To the reader: each result here is what a machine-learned model estimates the named functional would give, not a calculation or measurement. Some random noise has been added.

Property: total vacancy-dopant binding energy; system: a vacancy whose nearest neighbours include one Sb and two Te in diamond cubic Si (Fd-3m) (remark: all defects neutral); ML-predicted DFT-HSE06 value: about 7.44 eV.
The sequential binding energy (energy with which the preformed neutral cluster holds one further neutral interstitial) for diamond-cubic germanium containing an interstitial Co atom attached to the Ga2V cluster, according to ML-predicted DFT-HSE06, is about 3.2 eV.
Applied to the Alᵢ–Naᵢ complex in diamond-cubic germanium (Fd-3m), ML-predicted DFT-HSE06 gives the binding energy (positive if they attract) (between neutral defects) as 1.1 eV.
The ML-predicted DFT-HSE06 prediction for the binding energy (positive if they attract) (between neutral defects) of a pair made of a Cr substitutional and a Li substitutional in diamond-cubic Ge (No. 227) is about 1.3 eV.
ML-predicted DFT-HSE06 | a hydrogen-on-germanium substitution neighboring aluminum at an interstitial site (H(Ge)–Al(i)) in zinc blende SiGe (ordered alloy) | binding energy (positive if they attract) (between neutral defects) | about 4.2 eV
The value we adopt for the ML-predicted DFT-HSE06 complex binding energy for neutral defects (energy released on pairing) of the Zr_Si–Al_i pair in elemental silicon is 1.4 eV.
The entry for F in an interstitial position complexed with Cu in an interstitial position (F_i–Cu_i) in diamond-cubic germanium (Fd-3m) records the ML-predicted DFT-HSE06 pairing energy for neutral defects (energy released on pairing) as 0.93 eV.
